# Surrogate-model predictions for possibly hypothetical materials

At the ML-r2SCAN level, Rb2Ho2HfCdCu2Te8 [Pm] shows an electronic contribution to the dielectric constant from r2SCAN of 7.71.

According to ML-HSE06, Sr2Hf8CoSO22 [P-31c] has an electronic contribution to the dielectric constant of 3.79.

According to ML-r2SCAN, Mg5TeSe3S [P21] has an electronic contribution to the dielectric constant from r2SCAN of 4.31.

According to ML-HSE06, P12O25 [P21/m] has an electronic contribution to the dielectric constant of 2.66.

According to ML-r2SCAN, Li2AgBiBr6 [C2] has an electronic contribution to the dielectric constant from r2SCAN of 4.33.

At the ML-HSE06 level, Cs3Tl2BiSe3O12 [P2/m] shows an electronic contribution to the dielectric constant of 3.21.

At the ML-r2SCAN level, FrNaO [P4/nmm] shows an electronic contribution to the dielectric constant of 3.80.

At the ML-r2SCAN level, Rb7LiPb8O12 [P1] shows an electronic contribution to the dielectric constant from r2SCAN of 4.21.

At the ML-HSE06 level, FeAgTeMo3O14 [R3m] shows an electronic contribution to the dielectric constant of 4.03.

According to ML-HSE06, Ca2SiO4 [Pnma] has an electronic contribution to the dielectric constant of 2.72.

At the ML-r2SCAN level, Ag2InGaTe3Se [P1] shows an electronic contribution to the dielectric constant from r2SCAN of 9.3.

At the ML-r2SCAN level, Zr4Co2Si2O11 [P1] shows an electronic contribution to the dielectric constant from r2SCAN of 6.39.